Estimates for ideal, clean interfaces

Ge2Sb2Te5(0001) covered by Pd(111) by ML-estimated r2SCAN+rVV10 (remark: this method failed a lab check: work of separation) -> work of separation 1.8 J/m²
P4/mmm MnIr(110) on P63/mmc Dy(0001) by ML-estimated r2SCAN+rVV10 -> work of separation 3.8 J/m²
Cu2GeTe3(010) covered by NiB(010) by ML-estimated r2SCAN+rVV10 -> work of separation 1.2 J/m²
trigonal Pr2O3(0001) covered by CrB(111) by ML-estimated r2SCAN+rVV10 (remark: this method failed a lab check: work of separation) -> work of separation 1.6 J/m²
P6222 TaGe2(10-10) on I-42d ZnGeAs2(110) by ML-estimated r2SCAN+rVV10 (remark: this method failed a lab check: work of separation) -> work of separation 1.6 J/m²
Tl(0001) deposited on Zr-terminated SrZrO3(010) by ML-estimated r2SCAN+rVV10 (remark: this method failed a lab check: a work of adhesion's change between two substrates) -> work of separation 0.6 J/m²
ZnGa2O4(111) covered by CaPtF6(01-12) by ML-estimated r2SCAN+rVV10 -> work of separation 0.9 J/m²
CaBr2(110) covered by IrO2(110) by ML-estimated r2SCAN+rVV10 (remark: this method failed a lab check: work of separation) -> work of separation 1 J/m²
R-3m Sr3V2O8(01-15) on P63/mmc MgMoN2(10-10) by ML-estimated r2SCAN+rVV10 -> work of separation 1.3 J/m²
Fm-3m CaTe(100) on Fm-3m Rb2PtCl6(100) by ML-estimated r2SCAN+rVV10 -> work of separation 0.2 J/m²
MgO(100) covered by VFeSb(110) by ML-estimated r2SCAN+rVV10 -> work of separation 0.8 J/m²
As2Te3(001) covered by YSi(010) by ML-estimated r2SCAN+rVV10 (remark: this method failed a lab check: work of separation) -> work of separation 1.9 J/m²
ZrIr3(110) covered by α-W(111) by ML-estimated r2SCAN+rVV10 -> work of separation 6.5 J/m²
Bi(0001) on TiAl-ended Ti3AlN(111) (antiperovskite structure) by ML-estimated r2SCAN+rVV10 (remark: this method has passed no lab check, and failed one on pairs that react) -> work of separation 1.4 J/m²
TiO2(100) [P4_2/mnm] covered by Ru2B3(10-12) by ML-estimated r2SCAN+rVV10 (remark: this method failed a lab check: work of separation) -> work of separation 1.7 J/m²
NdPt2(111) covered by ThTe(111) by ML-estimated r2SCAN+rVV10 -> work of separation 3.6 J/m²
cubic CdS(110) covered by BeSe(110) by ML-estimated r2SCAN+rVV10 -> work of separation 0.3 J/m²
Nb3S4(10-10) covered by ZrTe2(0001) by ML-estimated r2SCAN+rVV10 -> work of separation 1.1 J/m²
Rb2PbCl6(111) covered by V(111) by ML-estimated r2SCAN+rVV10 (remark: this method failed a lab check: work of separation) -> work of separation 2.9 J/m²
NiAs(10-10) covered by Ir2Si(100) by ML-estimated r2SCAN+rVV10 -> work of separation 3.1 J/m²
Ga2AsP(100) [zincblende (110)] covered by Mg(0001) by ML-estimated r2SCAN+rVV10 (remark: this method failed a lab check: work of separation) -> work of separation 1.2 J/m²
Ce(111) deposited on NbSi2(11−21) by ML-estimated r2SCAN+rVV10 (remark: this method has passed no lab check, and failed one on pairs that react) -> work of separation 3.1 J/m²
ZrSe3(001) covered by TbMg(111) by ML-estimated r2SCAN+rVV10 (remark: this method failed a lab check: work of separation) -> work of separation 2.5 J/m²
SrSe(100) covered by TiN(100) by ML-estimated r2SCAN+rVV10 (remark: this method failed a lab check: work of separation) -> work of separation 0.5 J/m²
RbO(001) covered by Co2B(101) by ML-estimated r2SCAN+rVV10 (remark: this method failed a lab check: work of separation) -> work of separation 0.4 J/m²
K2Se(111) covered by WS2(0001) by ML-estimated r2SCAN+rVV10 -> work of separation 0.3 J/m²
Pm-3m YMg(100) on Pm-3m NbIr3(110) by ML-estimated r2SCAN+rVV10 -> work of separation 4.9 J/m²
P42/mnm TaO2(110) on R-3m KErS2(0001) by ML-estimated r2SCAN+rVV10 (remark: this method failed a lab check: work of separation) -> work of separation 0.3 J/m²
CuRhO2(10-14) covered by Ca(111) by ML-estimated r2SCAN+rVV10 (remark: this method failed a lab check: work of separation) -> work of separation 4.5 J/m²
Pd(111) deposited on Ta3N5(011) by ML-estimated r2SCAN+rVV10 (remark: this method failed its lab check) -> work of separation 1.8 J/m²
cubic CdS(110) covered by Mo3Te4(01-12) by ML-estimated r2SCAN+rVV10 (remark: this method failed a lab check: work of separation) -> work of separation 0.4 J/m²
SrGeO3(10-1) covered by SiTe2(0001) by ML-estimated r2SCAN+rVV10 (remark: this method failed a lab check: work of separation) -> work of separation 0.2 J/m²